Estimates, from a fitted model

For each compound: ML-estimated refractive index; ML-estimated characteristic Debye temperature [K]
Cs2CuCr2O14H12: 1.66 255
Rb2ZnTiF6: 1.53 305
GdCa3(OH)6Br3: 1.76 321
KDyO2: 1.83 395
LiPrCl4: 1.78 246
ScH2IO2: 1.96 266
Be3Ga2Ge6O18: 1.70 551
Na2FeH4ClO4: 1.64 370
Rb2SrMnV2O8: 1.86 331
SrLi2CrSeO8: 1.75 361
BaMnAlF7 (P2_1/c): 1.45 362
CrC6IN4O: 1.77 211
BrO3ScTi: 2.13 380
Mn2Cu(PO4)2: 1.83 444
BaSr(CO3)2 (R-3c): 1.64 333
Na4Lu3BrO9: 1.76 378